crystal, symmetry, functional, Debye sound velocity v_D [km s⁻¹]
SrY₂RuW₃O₁₅, Pba2, ML-r²SCAN, 2.92
Y₂InGe, P2₁/m, ML-r²SCAN, 3.07
CsHfNi₄Ag, P6₃/mmc, ML-r²SCAN, 1.98
KSc₂PdS₄, Cmcm, ML-r2SCAN+rVV10, 3.16
Na7Cu8Ag2O19, I4/mcm, ML-r²SCAN, 2.93
LaCe₃Co₁₂Ni₄B₄, Pmmm, ML-r²SCAN, 3.36
Ba2HgGe6TeSe8, P21, ML-r2SCAN+rVV10, 1.84
TaNiPdGa, I-4m2, ML-r²SCAN, 2.28
Ba₆Pu₂ON₆, R3̄, ML-r²SCAN, 2.26
KZnCl₃, P6₃/mmc, ML-r2SCAN+rVV10, 1.96
LiFe₆Ge₆, Immm, ML-r²SCAN, 3.58
SbBr3F2, I-4, ML-r2SCAN+rVV10, 1.206
Sc₅Co₂Bi, I4/mcm, ML-r²SCAN, 2.27
KBa₃Zn₄Si₄O₁₄, P2₁/m, ML-r²SCAN, 3.13
Hf₃Sc₃TaNb, Pm3̄m, ML-r²SCAN, 2.24
CaZn(SeO₃)₂, P2₁/c, ML-r²SCAN, 2.66
Ce₂Ir₁₅In₂, R3̄m, ML-r²SCAN, 2.58
RaLi₃₆Eu₂H₂₄F₁₂, I222, ML-r²SCAN, 3.78
NbVNi, I4̄m2, ML-r²SCAN, 3.52
YAlInAg₇S₈, Pmn2₁, ML-r2SCAN+rVV10, 1.78
PuVO₄, I4₁md, ML-r2SCAN+U, 3.33
Ca₄Fe₂CuC₅, C2/m, ML-r²SCAN, 3.52
TaV₂Ru₃, P4/mmm, ML-r²SCAN, 3.31
CoAl₄B₂O₁₀, P2₁/c, ML-r2SCAN+U, 6.57
NaMoO₂(PO₄), P2₁/c, ML-r²SCAN, 3.20
C₁₄H₁₀ClNO₃S, P1̄, ML-r2SCAN+rVV10, 1.99
TaV3Ru6, R-3, ML-r²SCAN, 3.47
Ca₆AgIn₃, P2₁/m, ML-r²SCAN, 2.39
K2PbCl4, I4/mmm, ML-r2SCAN+rVV10, 1.78
Nd₃CuCdSe₇, P6₃, ML-r2SCAN+rVV10, 2.06
Zr₂NdAuC, P4/mmm, ML-r²SCAN, 3.21
Ta₄Ti₈P₇C, P6̄m2, ML-r²SCAN, 4.27